Estimates, from a fitted model

ML-estimated elastic modulus E [gigapascals]
LaPdBN: 147
Ir0.85Fe0.15: 472
La1.96Gd0.04C2.946: 113
Tm1.22Ca3.78Ge4: 88
Ca3As2O8: 107
Mg0.19SiFe1.81O4: 142
K3NaPtS2Cl2O6: 33.5
Mn0.83Co0.17NiGe: 161